Machine-learning estimates, not calculations

- Ag(001) bonded to B-terminated ReB2(0001) (rhenium diboride type): ML-r2SCAN+rVV10 (remark: this method has passed no lab check, and failed one on pairs that react) work of separation 1.79 J/m²
- F-43m ZnSe(110) on Pnnm RuAs2(010): ML-r2SCAN+rVV10 work of separation 1.15 J/m²
- cubic AgBr(100) covered by cubic LuMg(100): ML-r2SCAN+rVV10 (remark: this method failed a lab check: work of separation) work of separation 2.4 J/m²
- rhombohedral Mo3Te4(10-11) covered by cubic PdGa(110): ML-r2SCAN+rVV10 work of separation 1.5 J/m²
- cubic MgSe2(110) covered by orthorhombic ZrSi2(010): ML-r2SCAN+rVV10 (remark: this method failed a lab check: work of separation) work of separation 2.44 J/m²
- P63/mmc Hf(10-11) on C2/m Sb2AsS2(20-1): ML-r2SCAN+rVV10 (remark: this method failed a lab check: work of separation) work of separation 2.89 J/m²
- tetragonal BaHBr(001) covered by hexagonal AuSn(10-11): ML-r2SCAN+rVV10 (remark: this method failed a lab check: work of separation) work of separation 0.38 J/m²
- rhombohedral AgScO2(0001) covered by cubic Rb2O(111): ML-r2SCAN+rVV10 work of separation 1.66 J/m²
- cubic AlAs(110) covered by rhombohedral LaCuO2(11-20): ML-r2SCAN+rVV10 work of separation 1.1 J/m²
- cubic CoSb3(110) covered by cubic GaN(110): ML-r2SCAN+rVV10 work of separation 1.37 J/m²
- Sc(0001) bonded to WO2(111) (tugarinovite type): ML-r2SCAN+rVV10 (remark: this method has passed no lab check, and failed one on pairs that react) work of separation 3.31 J/m²
- cubic Ti3AlC(100) covered by orthorhombic WTe2(001): ML-r2SCAN+rVV10 work of separation 1.04 J/m²